Approximate values: calculated results with some random noise added.

Note that the approximate HSE06 with spin–orbit coupling ΔE_c (second layer relative to the first layer) for AlP0.375As0.625/Al0.4375Ga0.5625As0.4375P0.5Sb0.0625 grown on GaP0.625Sb0.375(001) is -0.19 eV.
Note that the approximate HSE06 with spin–orbit coupling ΔE_c (second layer relative to the first layer) for In0.5Ga0.5As0.875P0.125/InP0.8125As0.1875 grown on InP(001) is 0.1 eV.
Within the approximate HSE06 with spin–orbit coupling approximation, the ΔE_c (second layer relative to the first layer) for In0.3125Ga0.6875As0.375Sb0.625/In0.5Al0.4375Ga0.0625As0.4375Sb0.5625 grown on GaSb(001) takes the value about 0.24 eV.
The approximate HSE06 with spin–orbit coupling result for the ΔE_c (second layer relative to the first layer) of Ge/Ge0.5Si0.5 grown on Si(110) is about -0.1 eV.
With the approximate HSE06 with spin–orbit coupling functional, the ΔE_c (second layer relative to the first layer) for InP/In0.9375Ga0.0625As0.8125P0.1875 grown on InP(001) works out to -0.37 eV.
Our approximate HSE06 with spin–orbit coupling estimate of the ΔE_c (second layer relative to the first layer) for Ga0.375In0.625Sb/InAs grown on AlSb(001) is -0.75 eV.
The approximate HSE06 with spin–orbit coupling result for the ΔE_c (second layer relative to the first layer) of In0.125Al0.875As0.125Sb0.875/GaSb grown on GaSb(001) is -0.5 eV.
Turning to Ga0.25Al0.75P/AlP grown on GaP(001), the approximate HSE06 with spin–orbit coupling ΔE_c (second layer relative to the first layer) amounts to about -0.05 eV.
For β-Ga2O3/β-In0.5Al1.5O3 grown on β-Al1.5In0.5O3(010), approximate dielectric-dependent hybrid with spin–orbit coupling gives the ΔE_c (second layer relative to the first layer) as 0.6 eV.
